| crystal | space group | system | method | remark | result |
|---|---|---|---|---|---|
| amorphous Al62P15La13Si10 oxide | - | - | ML-r²SCAN+rVV10 | a learned potential made the glass | density 3.44 g/cm³ |
| CsNbO3(112) surface | P4/ncc | from the bulk band edges | ML-r²SCAN | - | ionization potential 6.23 eV |
| Zr6NbRh2 | C2/m | (111) surface | ML-r²SCAN | - | surface energy 1.88 J/m² |
| RbPd2Sb2 | C2/m | (110) surface | ML-r²SCAN+rVV10 | - | surface energy 0.60 J/m² |
| a-Se-Al-In (16 at.% Al and 10 at.% In, balance Se) | - | - | ML-r²SCAN | a learned potential made the glass | static dielectric constant 11.4 |
| P4/nmm SrHBr(001) on R-3m Bi2GeTe4(0001) | - | - | ML-r²SCAN+rVV10 with HSE06 band edges | - | valence offset (film less substrate) -1.83 eV |
| film of MgCu2(111) [Fd-3m] on ZrN(100) [Fm-3m] | - | - | ML-r²SCAN+rVV10 | this method failed a lab check | work of separation 2.04 J/m² |
| MgSSe4·H2Se | C2/c | - | ML-r²SCAN | - | static dielectric constant 7.4 |
| Pd | - | dilute Sb dopant | ML-r²SCAN | - | heat of solution from its element -1.73 eV |
| Ba2RhH6 | Fm-3m | neutral hydrogen-site vacancy, in the hydrogen-rich limit | ML-r²SCAN | - | formation energy 0.78 eV |
| Zr2IrGe2(001) surface | C2/m | - | ML-r²SCAN | - | surface energy 1.58 J/m² |
| Al0.5Si0.5N1.17 gate dielectric on Si | - | - | ML-r²SCAN with hybrid band edges | a learned potential made the glass; this method failed a lab check | electron barrier 1.26 eV |
| HfC | Fm-3m | - | ML-r²SCAN, quasi-harmonic to first order | - | mean linear thermal expansion at 300 K by r2SCAN 5.4 10⁻⁶/K |
| a-Se-Te-As-Al (18 at.% Te, 13 at.% As and 11 at.% Al, balance Se) | - | - | ML-r²SCAN+rVV10 | a learned potential made the glass | density 4.56 g/cm³ |
| Pd3AuN | Pm-3m | - | ML-r²SCAN | - | formation energy 0.07 eV per atom |
| amorphous Si89Al11 oxynitride with 72% N | - | - | ML-r²SCAN+rVV10 | a learned potential made the glass | density 2.93 g/cm³ |
| Pb0.5Sr0.5SnO3–LaLuO3 heterointerface, pseudomorphic on PbZr0.5Hf0.5O3(001) | - | - | an ML model of a dielectric-dependent hybrid + spin-orbit coupling | this method failed a lab check | hole barrier from the first layer into the second 0.00 eV |
| BeSiAsP | I212121 | B on P's site, in the growth that favours it most | ML-r²SCAN with HSE06 band edges | further charges may be stable | formation energy with Fermi level in mid gap 2.40 eV |
| crystalline Al3HfN4 on amorphous ZrO2 with 7 O/nm² between them | - | - | ML-r²SCAN | a learned potential made the glass | unrelaxed work of separation 5.26 J/m² |
| MnAgS7F2 | Cmme | - | ML-r²SCAN+rVV10 | - | plasma frequency 1.43 eV |
| CaGa2O4 | P4122 | - | ML-r²SCAN | - | mean lattice thermal conductivity with one isotope of each element at 300 K by the Boltzmann equation in r2SCAN 8.2 W/(m K) |
| SrSnO3–LaScO3 heterointerface, pseudomorphic on PbSnO3(001) | - | - | an ML model of a dielectric-dependent hybrid + spin-orbit coupling | this method failed a lab check | electron barrier from the first layer into the second 2.56 eV |
| BL MgI3 | - | - | ML-r²SCAN+rVV10 | this method failed a lab check | work of separation 0.199 J/m² |
| BL TaS4I | - | - | ML-r²SCAN+rVV10 | this method failed a lab check | work of separation 0.254 J/m² |
| BaAs2O6 | C2/c | Cl on O's site, in the growth that favours it most | ML-r²SCAN with HSE06 band edges | further charges may be stable | formation energy with Fermi level in mid gap 1.72 eV |
| RaPu(AsO4)2 | P-3 | - | ML-r²SCAN | - | formation energy -2.30 eV per atom |
| PtSnO4(CO2) | Pmn21 | - | ML-r²SCAN+rVV10 | - | shear modulus 71 GPa |
| NbAsO4 | Pnna | - | ML-r²SCAN | - | estimated band gap 3.05 eV |
| H13C14BrO2 | Cc | - | ML-r²SCAN, quasi-harmonic to first order | - | mean linear thermal expansion at 300 K by r2SCAN 22.7 10⁻⁶/K |
| Sb2Te2O | R-3m | tellurium antisite on the antimony site, in the growth limit that most favours this defect | ML-r²SCAN+rVV10 with HSE06 band edges | further charges may be stable | formation energy with Fermi level in mid gap 0.77 eV |
| film of TaN(100) [Fm-3m] on Cu2ZnGeSe4(103) [I-42m] | - | - | ML-r²SCAN+rVV10 | this method failed a lab check | work of separation 1.48 J/m² |